Estimates from a network trained on simulations for materials that may not exist:

Calculations on Pt3Mg5Si (space group C2/c) with ML-r2SCAN meta-GGA yield a r.m.s. Fermi speed of 6.07 ×10⁵ m/s.
Calculations on BaLi$_2$I$_4$ (space group I$\bar{4}$2m) with ML-r2SCAN+U+rVV10 yield an electron mass m* in the basal (ab) plane of 0.64 mₑ.
With ML-r2SCAN+U, we obtain for W11MoO36 (space group Pmmm) a net magnetic moment μ of 0.000 μ_B/atom.
With ML-r2SCAN meta-GGA, we obtain for Pd$_6$BaAs$_4$ (space group P$\bar{6}$m2) a resistivity–mean free path product along the worst axis of 21.5 ×10⁻¹⁶ Ω m².
With ML-r2SCAN meta-GGA, we obtain for BaAl2Sm2O7 (space group R32) (at 300 K) a lattice contribution to the thermal conductivity of 1.92 W m⁻¹ K⁻¹.
With ML-r2SCAN+rVV10, we obtain for Mg3HgTe4 (space group I-42m) an electron mass m* in the basal (ab) plane of 0.183 mₑ.
With ML-r2SCAN meta-GGA, we obtain for Au$_5$CuGa$_2$MnF$_2$ (space group P2/m) a degree of spin polarization of the current of 18 %.
With ML-r2SCAN meta-GGA, we obtain for AlHg$_{12}$As$_3$ (space group P4/mmm) a ρλ along the most favorable axis of 16.1 ×10⁻¹⁶ Ω m².